## Ca5In3Co3 (P-1)
ML-r2SCAN results
smallest principal Drude plasma energy ħω_p: 1.59 eV

## Gd6 In5 Mg1 (#65)
ML-r2SCAN results
smallest principal Drude plasma energy ħω_p: 2.47 eV

## Al4 Pt4 Ti1 (#139)
ML-r2SCAN results
smallest principal Drude plasma energy ħω_p: 3.46 eV

## F1 N2 Pd4 (#166)
ML-r2SCAN+rVV10 results
smallest principal Drude plasma energy ħω_p: 2.13 eV

## Cu1 La1 O1 Sb1 (#129)
ML-r2SCAN results
smallest principal Drude plasma energy ħω_p: 0.90 eV

## La4TiS2 (Cmcm)
ML-r2SCAN results
smallest principal Drude plasma energy ħω_p: 1.67 eV

## Cu1 In3 Pt12 (#123)
ML-r2SCAN results
smallest principal Drude plasma energy ħω_p: 3.68 eV

## Ba1 Zn3 Zr2 (#191)
ML-r2SCAN results
smallest principal Drude plasma energy ħω_p: 1.89 eV

## Sr4Yb2Ni9Ge12Pt3 (P-62m)
ML-r2SCAN results
smallest principal Drude plasma energy ħω_p: 1.77 eV

## Ba2 Rh18 Sr1 (#123)
ML-r2SCAN results
smallest principal Drude plasma energy ħω_p: 2.58 eV

## La3NiCs11 (P4/mmm)
ML-r2SCAN results
smallest principal Drude plasma energy ħω_p: 1.45 eV

## Ir4 Ni3 W2 (#12)
ML-r2SCAN results
smallest principal Drude plasma energy ħω_p: 3.41 eV

## Cu7 Ga5 (#12)
ML-r2SCAN results
smallest principal Drude plasma energy ħω_p: 6.28 eV

## Ni1 Pd1 Sb1 (#129)
ML-r2SCAN results
smallest principal Drude plasma energy ħω_p: 5.05 eV

## Hf1 Nb5 Ru6 (#65)
ML-r2SCAN results
smallest principal Drude plasma energy ħω_p: 4.11 eV

## Ag1 Fe2 Y1 (#160)
ML-r2SCAN results
smallest principal Drude plasma energy ħω_p: 2.80 eV

## Au9 Sr1 Zn3 (#141)
ML-r2SCAN results
smallest principal Drude plasma energy ħω_p: 5.01 eV

## Bi5 Ga3 (#99)
ML-r2SCAN results
smallest principal Drude plasma energy ħω_p: 4.50 eV

## Hf1 Mg2 Sc5 (#139)
ML-r2SCAN results
smallest principal Drude plasma energy ħω_p: 1.86 eV

## Ag6 Ru2 Sr6 Zn23 (#12)
ML-r2SCAN results
smallest principal Drude plasma energy ħω_p: 2.38 eV

## Mn1 Ta1 Th1 (#62)
ML-r2SCAN results
smallest principal Drude plasma energy ħω_p: 2.38 eV

## Nd1 Pd2 Sc1 (#123)
ML-r2SCAN results
smallest principal Drude plasma energy ħω_p: 5.02 eV

## Sc6NiGa2 (P-62m)
ML-r2SCAN results
smallest principal Drude plasma energy ħω_p: 1.41 eV

## Al1 Cu5 Fe2 (#65)
ML-r2SCAN results
smallest principal Drude plasma energy ħω_p: 5.05 eV

## Au6 Ge4 In9 Mg1 Sc3 Th3 (#44)
ML-r2SCAN results
smallest principal Drude plasma energy ħω_p: 1.49 eV

## CrNi5 (P-62m)
ML-r2SCAN results
smallest principal Drude plasma energy ħω_p: 3.15 eV

## LaMgNi2Sn2 (P-3m1)
ML-r2SCAN results
smallest principal Drude plasma energy ħω_p: 3.69 eV

## Zn2Ir3Sn (R-3m)
ML-r2SCAN results
smallest principal Drude plasma energy ħω_p: 3.81 eV

## Ba5 Ge1 Hf1 (#123)
ML-r2SCAN results
smallest principal Drude plasma energy ħω_p: 1.22 eV

## Cu6 Ga6 Ti1 (#71)
ML-r2SCAN results
smallest principal Drude plasma energy ħω_p: 4.19 eV

## Cu4 Mg1 P2 (#166)
ML-r2SCAN results
smallest principal Drude plasma energy ħω_p: 3.12 eV

## Cu5 Pt8 Sb2 Sc5 (#12)
ML-r2SCAN results
smallest principal Drude plasma energy ħω_p: 2.24 eV